Formula & Symmetry & Case & Functional & Remark & Result \\
\hline
amorphous Ge72Al20Y8 oxynitride with 20% N & - & - & an ML model of a learned potential & - & density 3.80 g/cm³ \\
Li$_2$CuPSe$_4$ & I$\bar{4}$ & Se$_{Li}$ center & ML-r2SCAN+rVV10 with HSE06 band edges & further charges may be stable & transition level above valence band (+1/0) 0.80 eV \\
Os$_3$PtBi$_8$ & P2/m & - & ML-r2SCAN & - & plasma frequency 3.03 eV \\
melt-quenched amorphous As$_{56}$Ge$_9$Se$_{29}$S$_6$ & - & - & an ML model of a learned potential & - & density 4.24 g/cm³ \\
ScCoIr & Imma & - & ML-r2SCAN & - & bulk modulus 183 GPa \\
NaSr4CuO4(CO3)2 & P2 & - & ML-r2SCAN & - & bulk modulus 77 GPa \\
Na$_2$AgNpO$_4$ & P2/m & - & ML-r2SCAN & - & estimated band gap 0.99 eV \\
LiLa$_8$Si$_2$Ge$_7$ & P4/mmm & - & ML-r2SCAN & - & formation energy -0.87 eV per atom \\
trifluorosilane (SiHF$_3$) & Cmc2$_1$ & (100) surface plane & ML-r2SCAN+rVV10 & - & ionization energy 9.05 eV \\
melt-quenched amorphous Sb$_{19}$As$_{38}$Se$_{43}$ & - & - & ML-r2SCAN & a learned potential made the glass & static dielectric constant 18.1 \\
BaAsO$_4$ & P2$_1$/c & v$_{As}^{0}$ center, in the arsenic-rich limit & ML-r2SCAN & - & formation energy 7.28 eV \\
interface between Na (110) and YOF (0001) & - & - & ML-r2SCAN+rVV10 with HSE06 band edges & - & electron barrier 1.27 eV \\